Machine-learning estimates, not calculations

According to ML-predicted DFT-HSE06, S on O's site next to Ti on Al's site in theta-Al2O3 [C2/m] (remark: shallow levels aren't counted) has a (3+/+) thermodynamic transition level above the valence band edge of 0.67 eV.

According to surrogate DFT-HSE06, the vacancy-sodium pair (v_O–Na_i) in monoclinic HfO2 [No. 14] has a complex binding energy for v_O⁻ + Na_i⁰ -> (v_O-Na_i)⁻ (energy cost of separating the pair) of 1.49 eV.

According to ML-predicted DFT-HSE06, the phosphorus-gallium pair (P_Ga–Ga_i) in GaSb has a complex binding energy for P_Ga²⁺ + Ga_i⁺ -> (P_Ga-Ga_i)³⁺ (energy cost of separating the pair) of 0.15 eV.

According to estimated DFT-HSE06, the silver-cadmium pair (Ag_Ga–Cd_Ga) in GaN (remark: shallow levels aren't counted) has a (2−/3−) thermodynamic transition level above the valence band edge of 2.27 eV.

At the ML-DFT-HSE06 level, the titanium-carbon pair (Ti_Si–C_i) in 4H-SiC shows a complex binding energy for Ti_Si⁰ + C_i⁺ -> (Ti_Si-C_i)⁺ (energy cost of separating the pair) of 0.96 eV.

At the ML-DFT-r2SCAN level, Co_i diffusion in ZnSe (net charge 0) shows a migration barrier of 0.27 eV.

At the estimated DFT-HSE06 level, O on N's site next to Ta on Al's site in wurtzite AlN [P63mc] (remark: shallow levels aren't counted) shows a (3+/2+) thermodynamic transition level above the valence band edge of 2.64 eV.

At the ML-estimated DFT-HSE06 level, the molybdenum-yttrium pair (Mo_B–Y_B) in hexagonal BN (remark: shallow levels aren't counted) shows a (3+/2+) thermodynamic transition level above the valence band edge of 0.42 eV.

According to ML-estimated DFT-HSE06, interstitial Mn next to interstitial Si in diamond cubic Si [Fd-3m] has a complex binding energy for neutral defects (energy cost of separating the pair) of 2.36 eV.

At the ML-DFT-HSE06 level, Al_i diffusion in HfZrO4 [No. 7] (ordered ferroelectric, singly negative) shows a migration barrier of 1.26 eV.

According to ML-estimated DFT-HSE06, the phosphorus-iron pair (P_Be–Fe_i) in wurtzite BeO (remark: shallow levels aren't counted) has a (5+/3+) thermodynamic transition level above the valence band edge of 2.11 eV.

At the ML-DFT-HSE06 level, the iron-beryllium pair (Fe_Ga–Be_i) in β-Ga2O3 shows a complex binding energy for Fe_Ga⁻ + Be_i²⁺ -> (Fe_Ga-Be_i)⁺ (energy cost of separating the pair) of 1.34 eV.

According to estimated DFT-HSE06, the carbon-vacancy pair (C_O–v_La) in hexagonal La2O3 [No. 164] (remark: shallow levels aren't counted) has a (+/−) thermodynamic transition level above the valence band edge of 3.7 eV.

At the estimated DFT-HSE06 level, the sodium-sulfur pair (Na_Si–S_N) in β-Si3N4 [No. 176] shows a complex binding energy for EF at the CBM (energy cost of separating the pair) of -0.2 eV.

At the ML-estimated DFT-HSE06 level, the hafnium-vacancy pair (Hf_Ga–v_Ga) in GaAs shows a complex binding energy for neutral defects (energy cost of separating the pair) of 1.64 eV.

According to surrogate DFT-HSE06, C on Zn's site next to S on O's site in wurtzite ZnO [P63mc] (remark: shallow levels aren't counted) has a (2+/0) thermodynamic transition level above the valence band edge of 2.12 eV.

At the ML-DFT-HSE06 level, the silicon-tellurium pair (Si_Cu–Te_O) in cuprite Cu2O (remark: shallow levels aren't counted) shows a (0/−) thermodynamic transition level below the conduction band edge of 0.19 eV.

According to ML-estimated DFT-r2SCAN, vacancy-mediated iron diffusion on the scandium sublattice in Sc2O3 [No. 206] (bixbyite, triply negative) has a migration barrier of 2.2 eV.

At the ML-predicted DFT-HSE06 level, the sulfur-selenium pair (S_O–Se_O) in cubic Y2O3 (remark: shallow levels aren't counted) shows a (6+/4+) thermodynamic transition level below the conduction band edge of 5.34 eV.

At the ML-predicted DFT-HSE06 level, the copper-tantalum pair (Cu_Ti–Ta_Ti) in rutile TiO2 [No. 136] (remark: shallow levels aren't counted) shows a (−/2−) thermodynamic transition level above the valence band edge of 1.75 eV.

According to ML-DFT-r2SCAN, W_i diffusion in ZrO2 [No. 137] (tetragonal, net charge +4) has a migration barrier of 2.36 eV.

At the surrogate DFT-HSE06 level, the carbon-lithium pair (C_O–Li_i) in sinoite (Si2N2O) shows a complex binding energy for C_O²⁻ + Li_i⁺ -> (C_O-Li_i)⁻ (energy cost of separating the pair) of 2.59 eV.

At the estimated DFT-HSE06 level, B on Zn's site next to O on S's site in zinc-blende ZnS [F-43m] shows a complex binding energy for EF at midgap (energy cost of separating the pair) of 0.3 eV.

According to ML-DFT-HSE06, Cl on P's site next to interstitial H in zinc-blende GaP [F-43m] has a complex binding energy for Cl_P⁺ + H_i⁻ -> (Cl_P-H_i)⁰ (energy cost of separating the pair) of 1.22 eV.

At the estimated DFT-HSE06 level, the arsenic-copper pair (As_W–Cu_W) in 2H-WSe2 shows a complex binding energy for As_W⁰ + Cu_W⁰ -> (As_W-Cu_W)⁰ (energy cost of separating the pair) of 0.45 eV.

At the ML-estimated DFT-HSE06 level, a vacancy of In next to interstitial O in zinc-blende InP [F-43m] shows a complex binding energy for v_In⁻ + O_i⁰ -> (v_In-O_i)⁻ (energy cost of separating the pair) of 0.92 eV.

At the estimated DFT-HSE06 level, the iron-fluorine pair (Fe_Si–F_i) in quartz (SiO2) [No. 154] shows a complex binding energy for Fe_Si⁻ + F_i⁻ -> (Fe_Si-F_i)²⁻ (energy cost of separating the pair) of -0.86 eV.

At the surrogate DFT-HSE06 level, the zirconium-oxygen pair (Zr_Zn–O_i) in InGaZnO4 [No. 10] (ordered alloy structure) (remark: shallow levels aren't counted) shows a (2+/0) thermodynamic transition level above the valence band edge of 1.75 eV.

According to estimated DFT-HSE06, the beryllium-yttrium pair (Be_La–Y_La) in rhombohedral LaAlO3 has a complex binding energy for neutral defects (energy cost of separating the pair) of 0.05 eV.

According to ML-DFT-HSE06, the niobium-chromium pair (Nb_Sn–Cr_i) in tetragonal rutile SnO2 has a complex binding energy for EF at the VBM (energy cost of separating the pair) of -0.96 eV.

At the estimated DFT-r2SCAN level, Cr_i diffusion in MgO (doubly positive) shows a migration barrier of 0.94 eV.

According to ML-predicted DFT-HSE06, the beryllium-nitrogen pair (Be_In–N_O) in bixbyite In2O3 has a complex binding energy for Fermi level at the host's own trapped hole's level (energy cost of separating the pair) of 2.14 eV.